Estimates from a network trained on simulations for known or invented materials:

Q: What does ML-r²SCAN+rVV10 give for the palladium–arsenic anti-site defect pair in As3 Pd2 in R-3m (charge: 0)?
A: The formation energy of a pair of neighbouring anti-site defects is 1.58 eV.